Machine-learning estimates, not calculations

Q: What does estimated r2SCAN+rVV10 give for Im-3m Cs(110) on I4/mcm Ta2Ni(211)?
A: The work of separation is 0.92 J/m2.

Task: estimate the estimated r2SCAN+rVV10 result for tetragonal MoSi2 (001) on a rock-salt InTe (100) substrate.
Answer: work of separation 1.37 J/m2

Task: estimate the estimated r2SCAN+rVV10 result for RuAl(110) on CoSi(110) (FeSi structure) (remark: this method has passed no lab check, and failed one on pairs that react).
Answer: work of separation 3.79 J/m2

Task: estimate the estimated r2SCAN+rVV10 result for Pnma Cr3C2(001) on P63/mmc Hf(0001).
Answer: work of separation 4.74 J/m2

Q: What does estimated r2SCAN+rVV10 give for tetragonal TiGa3 (001) on an orthorhombic Sb2Se3 (100) substrate (remark: this method failed a lab check: work of separation)?
A: The work of separation is 1.25 J/m2.

Task: estimate the estimated r2SCAN+rVV10 result for L12 HfIr3 (111) on a hexagonal NiAs (10-10) substrate.
Answer: work of separation 3.25 J/m2

Task: estimate the estimated r2SCAN+rVV10 result for Fd-3m LaRh2(110) on Fm-3m Al(100).
Answer: work of separation 3.55 J/m2

Task: estimate the estimated r2SCAN+rVV10 result for tetragonal Ti3Ge (110) on a C15 HfMo2 (100) substrate.
Answer: work of separation 3.89 J/m2